Machine-learning estimates, not calculations

4H-SiC (P63mc), Cl on C's site next to interstitial N by ML-estimated HSE06 -> complex binding energy, Cl_C(+2) + N_i(-1) → Cl_C–N_i(+1) 2.05 eV
monoclinic HfO2 (P21/c), Mg on Hf's site next to Se on O's site by ML-HSE06 -> binding energy (positive if they attract) (Mg_Hf(0) + Se_O(+4) → Mg_Hf–Se_O(+4)) 3.99 eV
α-Al2O3, Te at a site normally held by O and the Mn_i defect side by side by surrogate HSE06 -> binding energy at E_F = mid-gap 0.57 eV